These calculated values have been blurred a little, so none is exact

Formula, System, Method, 3D migration barrier [eV]
diamond-cubic carbon, "K hopping between interstitial positions, +1 charge state", approximate DFT (r2SCAN), 2.47